largely disordered LaRe deposited on amorphous Al<sub>2</sub>O<sub>3</sub> by ML-DFT (r2SCAN) (remark: a learned potential made the glass) → work per unit area to separate the interface without relaxation 3.49 J/m2
Zr3Tl on amorphous HfO2 by ML-DFT (r2SCAN) (remark: a learned potential made the glass) → work per unit area to separate the interface without relaxation 2.65 J/m2
crystalline HfTaN2 on amorphous HfSiO4 by ML-DFT (r2SCAN) (remark: a learned potential made the glass) → work per unit area to separate the interface without relaxation 0.79 J/m2
HfSi deposited on amorphous ZrO<sub>2</sub>, with 2 O/nm² at the interface by ML-DFT (r2SCAN) (remark: a learned potential made the glass) → work per unit area to separate the interface without relaxation 3.47 J/m2
crystalline Zn<sub>3</sub>HfN<sub>4</sub> deposited on amorphous Al<sub>2</sub>O<sub>3</sub> by ML-DFT (r2SCAN) (remark: a learned potential made the glass) → work per unit area to separate the interface without relaxation 2.05 J/m2
crystalline Lu<sub>3</sub>HfN<sub>4</sub> deposited on amorphous Al<sub>2</sub>O<sub>3</sub> by ML-DFT (r2SCAN) (remark: a learned potential made the glass) → work per unit area to separate the interface without relaxation 1.68 J/m2
BeLa deposited on amorphous Al<sub>2</sub>O<sub>3</sub> by ML-DFT (r2SCAN) (remark: a learned potential made the glass) → work per unit area to separate the interface without relaxation 2.90 J/m2
CoIn deposited on amorphous SiO<sub>2</sub> by ML-DFT (r2SCAN) (remark: a learned potential made the glass) → work per unit area to separate the interface without relaxation 0.04 J/m2
Sb<sub>3</sub>Zr deposited on amorphous HfSiO<sub>4</sub> by ML-DFT (r2SCAN) (remark: a learned potential made the glass) → work per unit area to separate the interface without relaxation 0.38 J/m2
Ta<sub>3</sub>W deposited on amorphous HfO<sub>2</sub>, with 2 O/nm² at the interface by ML-DFT (r2SCAN) (remark: a learned potential made the glass) → work per unit area to separate the interface without relaxation 3.45 J/m2
Lu<sub>3</sub>Pt deposited on amorphous HfO<sub>2</sub>, with 7 O/nm² at the interface by ML-DFT (r2SCAN) (remark: a learned potential made the glass) → work per unit area to separate the interface without relaxation 4.03 J/m2
crystalline W3TaC4 on amorphous HfSiO4 with 2 O/nm² between them by ML-DFT (r2SCAN) (remark: a learned potential made the glass) → work per unit area to separate the interface without relaxation 1.95 J/m2
Al<sub>3</sub>Cu deposited on amorphous ZrO<sub>2</sub>, with 7 O/nm² at the interface by ML-DFT (r2SCAN) (remark: a learned potential made the glass) → work per unit area to separate the interface without relaxation 3.47 J/m2
Mo3Mn on amorphous ZrO2 by ML-DFT (r2SCAN) (remark: a learned potential made the glass) → work per unit area to separate the interface without relaxation 2.99 J/m2
crystalline Hf<sub>3</sub>TaC<sub>4</sub> deposited on amorphous ZrO<sub>2</sub>, with 4.5 O/nm² at the interface by ML-DFT (r2SCAN) (remark: a learned potential made the glass) → work per unit area to separate the interface without relaxation 4.10 J/m2
crystalline Mo<sub>3</sub>HfC<sub>4</sub> deposited on amorphous HfSiO<sub>4</sub> by ML-DFT (r2SCAN) (remark: a learned potential made the glass) → work per unit area to separate the interface without relaxation 1.05 J/m2
crystalline V<sub>3</sub>AlN<sub>4</sub> deposited on amorphous SiO<sub>2</sub> by ML-DFT (r2SCAN) (remark: a learned potential made the glass) → work per unit area to separate the interface without relaxation 0.85 J/m2
TaHf deposited on amorphous HfO<sub>2</sub> by ML-DFT (r2SCAN) (remark: a learned potential made the glass) → work per unit area to separate the interface without relaxation 3.72 J/m2
Ir<sub>3</sub>Ag deposited on amorphous ZrO<sub>2</sub> by ML-DFT (r2SCAN) (remark: a learned potential made the glass) → work per unit area to separate the interface without relaxation 1.18 J/m2
crystalline W<sub>3</sub>TaN<sub>4</sub> deposited on amorphous Al<sub>2</sub>O<sub>3</sub>, with 7 O/nm² at the interface by ML-DFT (r2SCAN) (remark: a learned potential made the glass) → work per unit area to separate the interface without relaxation 3.38 J/m2
La<sub>3</sub>Cd deposited on amorphous HfO<sub>2</sub>, with 4.5 O/nm² at the interface by ML-DFT (r2SCAN) (remark: a learned potential made the glass) → work per unit area to separate the interface without relaxation 3.50 J/m2
largely disordered Sc<sub>3</sub>Ca deposited on amorphous Al<sub>2</sub>O<sub>3</sub>, with 2 O/nm² at the interface by ML-DFT (r2SCAN) (remark: a learned potential made the glass) → work per unit area to separate the interface without relaxation 4.13 J/m2
Rh<sub>3</sub>Sn deposited on amorphous Al<sub>2</sub>O<sub>3</sub>, with 4.5 O/nm² at the interface by ML-DFT (r2SCAN) (remark: a learned potential made the glass) → work per unit area to separate the interface without relaxation 2.02 J/m2
MgZn deposited on amorphous ZrO<sub>2</sub> by ML-DFT (r2SCAN) (remark: a learned potential made the glass) → work per unit area to separate the interface without relaxation 1.90 J/m2